# Machine-learning estimates (not first-principles results)

Sc2CeRb3S6 (space group C2/m, No. 12) by ML-r2SCAN+rVV10 -> electron effective mass m* 0.82 m_e
ScVCo2Sb2 (space group Pmn21) by ML-r2SCAN -> electron effective mass m* 2.10 m_e
UGaNaS4 (space group Imma, No. 74) by ML-r2SCAN+rVV10 -> electron effective mass m* 2.68 m_e
YMo2SbO9 (space group C2/c) by ML-r2SCAN+rVV10, without spin-orbit coupling, over all directions -> electron effective mass m* 2.64 m_e